Machine-learning estimates, not calculations

We ran ML-r2SCAN+rVV10 on a Bi(011̄2) [R3̄m]/HfSi(210) [Pnma] stack and found that its work of separation is 1.3 J/m².

We ran ML-r2SCAN+rVV10 on a ZrSi₂(021) [Cmcm]/Hf(101̄1) [P6₃/mmc] stack and found that its work of separation is 3.7 J/m².

When a CoGa₃(001) [P4₂/mnm]/Ag(111) [Fm3̄m] stack is calculated with ML-r2SCAN+rVV10, the work of separation is 2.1 J/m².

We ran ML-r2SCAN+rVV10 on P63/mmc CaIn2P2(0001) on Cmcm BaPdS2(010) and found that its work of separation is 0.9 J/m².

When a NdHg(100) [Pm3̄m]/Ta₄AlC₃(0001) [P6₃/mmc] stack is calculated with ML-r2SCAN+rVV10, the work of separation is 3 J/m².

We ran ML-r2SCAN+rVV10 on P31c Ge3N4(10-10) on Pnma LaLuO3(100) and found that its work of separation is 2.3 J/m².

We ran ML-r2SCAN+rVV10 on a ZrOS(110) [P2₁3]/AlInAs₂(112) [P4̄m2] [zincblende (110)] stack and found that its work of separation is 1.4 J/m².

We ran ML-r2SCAN+rVV10 on Pm-3m NdZn(111) on Pm-3m VIr3(111) and found that its work of separation is 3.7 J/m².

We ran ML-r2SCAN+rVV10 on P63/mcm Ta5N6(10-10) on P63/mmc Ti2AlN(0001) and found that its work of separation is 4.6 J/m².

We ran ML-r2SCAN+rVV10 on a Be(101̄0) [P6₃/mmc]/GaSe(0001) [P6₃/mmc] stack (remark: this method failed a lab check: work of separation) and found that its work of separation is 0.4 J/m².

When a MnSb(101̄0) [P6₃/mmc]/Nb₅Si₃(110) [I4/mcm] stack is calculated with ML-r2SCAN+rVV10, the work of separation is 2.6 J/m².

We ran ML-r2SCAN+rVV10 on a UO₃(100) [Pm3̄m]/Ge(110) [Fd3̄m] stack and found that its work of separation is 1 J/m².